These calculated values have been blurred a little, so none is exact.

Within approximate r²SCAN (VASP, on a learned potential's structure, coarse mesh), the average segregation energy per defect for the Σ13(134) boundary of Rh with F occupying interstitial position 2 comes to -2.2 eV.
Approximate HSE06 metastable (1-/0) CTL below the CBM for an aluminum–scandium defect pair (Al_Ti–Sc_Ti) in tetragonal strontium titanate (remark: sensitive to the host's soft mode; the perfect host can distort, which the reference lacks; the host may rearrange around Al_Ti–Sc_Ti(0)): about 2.52 eV.
What does approximate r²SCAN+rVV10 give for the unrelaxed work of adhesion of single-layer SnS2/Sb (0001)? about 0.18 J/m2.
Turning to the Al0.25Ga0.75As/GaAs(001) heterostructure with an interfacial As atom replaced by Se (impurity sheet density 0.78×10¹⁴ cm⁻²), the approximate r²SCAN energy of segregation to the interface from within Al0.25Ga0.75As amounts to 0.0 eV.
We consider a-Ti0.50Si0.50/Si contact sample #7 with Si-site S in the film (site #11, neighbors 7 × Ti, 2 × Si), for which the approximate HSE06 + SOC change in electron barrier height (ΔΦ_B,n) is 0.02 eV.
Approximate r²SCAN puts the solute segregation energy ΔE_seg referenced to a bulk-like site in Si for Cu as an interstitial at the interface of Si0.5Ge0.5 on Si(110) (1.19×10¹⁴ per cm²) (remark: the alloy is an ordered stand-in) at about 0.0 eV.
The value we adopt for the approximate HSE06 pairing energy (positive if bound) for neutral defects of a vacancy of Si next to a vacancy of Si in zinc-blende SiGe (F-43m, an ordered alloy) (remark: v_Si–v_Si(0) can rearrange into a lower defect; v_Si–v_Si can rearrange into a lower defect) is 0.71 eV.
Within approximate HSE06, the partitioning energy (bulk In0.5Ga0.5P minus bulk GaAs) for Cd_Ga or Cd_In at the In0.5Ga0.5P/GaAs(001) interface (impurity sheet density 1.56×10¹⁴ cm⁻²) comes to 0.12 eV.
If you need the pairing energy (positive if bound) for Ge_Si⁰ + Ni_i⁰ ⇌ (Ge_Si-Ni_i)⁰ for a germanium–nickel defect pair (Ge_Si–Ni_i) in diamond cubic silicon (remark: Ge_Si–Ni_i(0) is lower with its parts further apart), approximate HSE06 gives -0.09 eV.
Approximate r²SCAN | N on O's site next to N on O's site in cubic Y2O3 (Ia-3) | E(d = 3.93 Å) − E(nearest pair) for q = -2 (lowest found) | -0.3 eV
With the approximate PBE0 functional, the (0/1+) CTL above the VBM for a nitrogen–zirconium defect pair (N_O–Zr_Al) in alpha-alumina (R-3c, #167) works out to 2.35 eV.
What does approximate r²SCAN give for the pairing energy (positive if bound) for Ag_Zn¹⁻ + F_O¹⁺ ⇌ (Ag_Zn-F_O)⁰ of a silver–fluorine defect pair (Ag_Zn–F_O) in B4 zinc oxide? 0.81 eV.
The highest saddle-point energy for solute jumps obtained with approximate r²SCAN for Va_Rh-mediated Mn_Rh diffusion in fcc rhodium is about 1.6 eV.
Next is interstitial bromine diffusion in zircon-type hafnium silicate (q = -1) (remark: In r2SCAN a form with the displaced host atom further from the guest, or the host further rearranged, lies up to 1.1 eV below the lowest compact form), where approximate r²SCAN puts the upper limit on E_mig for 3D diffusion at about 1.7 eV.
The grain-boundary segregation free energy ΔG_seg obtained with approximate r²SCAN for Ta dissolved in Au at 700 K is -0.18 eV.
For a strontium–vacancy defect pair (Sr_Hf–Va_O) in m-hafnium oxide, the E(d = 4.77 Å) − E(nearest pair) for q = 0 (lowest found) expected from approximate r²SCAN is 1.2 eV.
